Estimates, from a fitted model

ML-estimated lattice constant a [nm]
hexagonal CaMn3B2 [P6/mmm, #191]: 0.4980
rhombohedral SrCuPt3O8 [R-3m, #166]: 0.694
hexagonal ScTi2 [P63/mmc, #194]: 0.3920
tetragonal Ba2Mn2NiAs2O2 [I4/mmm, #139]: 0.4070
cubic Ba2Zr1.38Ti0.62O6 [Pm-3m, #221]: 0.4506
trigonal Pd3Ni2Cd [P-3m1, #164]: 0.3422
hexagonal ZrGePd [P63mc, #186]: 0.5335
hexagonal Nb1.2Co1.8 [P63/mmc, #194]: 0.5210